Surrogate-model predictions

Q: What does surrogate r2SCAN+rVV10 give for P63mc Ru7B3(10-10) on P6/mmm La10Si8O3(10-10)?
A: The work of separation is 3.46 J m⁻².

Task: estimate the surrogate r2SCAN+rVV10 result for a hexagonal Zr₅Ge₃ (10-10)/tetragonal Ga₂AsP (100) [zincblende (110)] junction (remark: this method failed a lab check: work of separation).
Answer: work of separation 2.6 J m⁻²

Q: What does surrogate r2SCAN+rVV10 give for P63/mmc TiSe(10-10) on P63/mmc Pt2Si3(0001)?
A: The work of separation is 1.34 J m⁻².

Q: What does surrogate r2SCAN+rVV10 give for a tetragonal Cr₅B₃ (001)/orthorhombic La₃TaO₇ (100) junction (remark: this method failed a lab check: work of separation)?
A: The work of separation is 1.24 J m⁻².

Task: estimate the surrogate r2SCAN+rVV10 result for a MAX-phase Zr₂InN (0001)/cubic BaSnO₃ (110) junction (remark: this method failed a lab check: work of separation).
Answer: work of separation 3.96 J m⁻²

Q: What does surrogate r2SCAN+rVV10 give for Pm-3m MgPd(110) on Fm-3m TaC(100)?
A: The work of separation is 1.94 J m⁻².

Q: What does surrogate r2SCAN+rVV10 give for a B2 ErMg (110)/orthorhombic Ta₃N₅ (001) junction (remark: this method failed a lab check: work of separation)?
A: The work of separation is 3.28 J m⁻².

Task: estimate the surrogate r2SCAN+rVV10 result for a hexagonal BaAg₅ (11-21)/tetragonal InBi (102) junction.
Answer: work of separation 1.08 J m⁻²

Q: What does surrogate r2SCAN+rVV10 give for a tetragonal MnGa (001)/tetragonal WSi₂ (110) junction?
A: The work of separation is 3.95 J m⁻².

Q: What does surrogate r2SCAN+rVV10 give for a cubic LaSb (100)/cubic SiC₂N₄ (100) junction (remark: this method failed a lab check: work of separation)?
A: The work of separation is 0.92 J m⁻².

Task: estimate the surrogate r2SCAN+rVV10 result for a monoclinic Nb₆C₅ (021)/L12 ThRh₃ (110) junction.
Answer: work of separation 4.22 J m⁻²

Task: estimate the surrogate r2SCAN+rVV10 result for a cubic SrHg (111)/hexagonal TaS₂ (0001) junction.
Answer: work of separation 1.83 J m⁻²

Q: What does surrogate r2SCAN+rVV10 give for a cubic YPd₃ (111)/monoclinic HfZrO₄ (001) [ferroelectric hafnia (100)] junction (remark: this method failed a lab check: work of separation)?
A: The work of separation is 1.67 J m⁻².

Q: What does surrogate r2SCAN+rVV10 give for a hexagonal Ru (0001)/cubic SrO (100) junction (remark: this method failed a lab check: work of separation)?
A: The work of separation is 0.9 J m⁻².

Task: estimate the surrogate r2SCAN+rVV10 result for a tetragonal MnIr (112)/cubic ScNiSb (110) junction (remark: this method failed a lab check: work of separation).
Answer: work of separation 3.05 J m⁻²

Q: What does surrogate r2SCAN+rVV10 give for a Pt (111)/CoSi (110) stack (remark: this method has passed no lab check, and failed one on pairs that react)?
A: The work of separation is 3.97 J m⁻².

Q: What does surrogate r2SCAN+rVV10 give for a tetragonal InGaAs₂ (001) [zincblende (100)]/monoclinic AlNbO₄ (001) junction?
A: The work of separation is 0.49 J m⁻².

Q: What does surrogate r2SCAN+rVV10 give for a cubic LuS (100)/orthorhombic Y₄C₅ (010) junction?
A: The work of separation is 2.5 J m⁻².

Task: estimate the surrogate r2SCAN+rVV10 result for Al(001) on ZrC(110) (rock salt structure) (remark: this method has passed no lab check, and failed one on pairs that react).
Answer: work of separation 4.06 J m⁻²

Q: What does surrogate r2SCAN+rVV10 give for Fm-3m ScSe(100) on Pm-3m HfRu(111)?
A: The work of separation is 2.81 J m⁻².

Q: What does surrogate r2SCAN+rVV10 give for a tetragonal Zr₂Ni (110)/rhombohedral CuInO₂ (01-12) junction (remark: this method failed a lab check: work of separation)?
A: The work of separation is 3.5 J m⁻².

Q: What does surrogate r2SCAN+rVV10 give for a Fe (110)/MoSi₂ (110) stack (remark: this method has passed no lab check, and failed one on pairs that react)?
A: The work of separation is 4.42 J m⁻².

Q: What does surrogate r2SCAN+rVV10 give for an orthorhombic AgCuS (010)/tetragonal K₂MgH₄ (001) junction?
A: The work of separation is 0.27 J m⁻².

Task: estimate the surrogate r2SCAN+rVV10 result for a cubic LaMg (110)/perovskite YScO₃ (100) junction (remark: this method failed a lab check: work of separation).
Answer: work of separation 1.85 J m⁻²